Properties predicted by machine learning for known or invented materials (not first-principles results):

We ran ML-DD-r2SCANH with spin-orbit coupling on Ag9AsP2Se6O6 in Pmn21 and found that its smallest vertical gap relative to the band gap Eg, both from DD-r2SCANH is 0.066 eV.
We ran ML-DD-r2SCANH with spin-orbit coupling on Ca3MgTe4 in R-3m and found that its smallest vertical gap relative to the band gap Eg, both from DD-r2SCANH is 0.790 eV.
When bismuth chloride (BiCl3) in Pnnm is calculated with ML-DD-r2SCANH with spin-orbit coupling, the smallest vertical gap relative to the band gap Eg, both from DD-r2SCANH is 0.051 eV.
When KNaCr2S4 in P-3 is calculated with ML-DD-r2SCANH with spin-orbit coupling, the smallest vertical gap relative to the band gap Eg, both from DD-r2SCANH is 0.212 eV.
We ran ML-DD-r2SCANH with spin-orbit coupling on HgIn2SnP4 in I-42m and found that its smallest vertical gap relative to the band gap Eg, both from DD-r2SCANH is 0.000 eV.
When CaSnAsP in I212121 is calculated with ML-DD-r2SCANH with spin-orbit coupling, the smallest vertical gap relative to the band gap Eg, both from DD-r2SCANH is 0.021 eV.
We ran ML-DD-r2SCANH with spin-orbit coupling on Tl3Ag3W2O6F6 in Cc and found that its smallest vertical gap relative to the band gap Eg, both from DD-r2SCANH is 0.112 eV.
When Sr3MoO6 in Cmc21 is calculated with ML-DD-r2SCANH with spin-orbit coupling, the smallest vertical gap relative to the band gap Eg, both from DD-r2SCANH is 0.032 eV.